Learned estimates of DFT results for materials that may not exist.

Formula  Symmetry  Functional  R (below E$_{g}$)
TlNaV2O6  P21/m  ML-HSE  0.10
BiCuO$_{6}$Te  P2/c, monoclinic  ML-r²SCAN  0.20